an ML model of a learned potential predicts that a-Al25.6Si5Mg5Ta3.1O61.2 has a density of 3.40 g/cm³.
ML-r2SCAN+rVV10 gives a-Al31.4Ba3.6Zr3.6Si1.2O60.2 (remark: a learned potential made the glass) a density of 3.62 g/cm³.